{"compound": "cubic Ir", "space_group": "Fm-3m", "system": "dilute Cu impurity", "method": "ML-r²SCAN", "heat of solution ΔH_sol from the pure element [eV]": 0.48}